Estimated by a model fitted to DFT

- 2H-WSe$_2$, Se-site vacancy neighboring a Cu interstitial defect: ML-predicted HSE06 pairing energy (isolated defects minus complex) for (V$_{Se}$–Cu$_{i}$)$^{+}$ formed from V$_{Se}^{0}$ + Cu$_{i}^{+}$ 0.66 eV